# Surrogate-model predictions (not first-principles results)

We ran ML-r2SCAN on cubic La₆Mg₂CO (space group Fm3̄m, #225) and found that its formation energy is -0.7 eV/atom.
We ran ML-PBEsol on tetragonal EuFeNiAs₂ (space group I4̄2m, #121) and found that its intrinsic resistivity at 300 K is 60 μΩ-cm.
We ran ML-r2SCAN on Mg4Al6Ga10Pd (space group P-1) and found that its bare plasma frequency ωpl is 5.7 eV.
When hexagonal Sc₄SbC₂Se (space group P6̄m2, #187) is calculated with ML-r2SCAN, the estimated bandgap energy is 0.0 eV.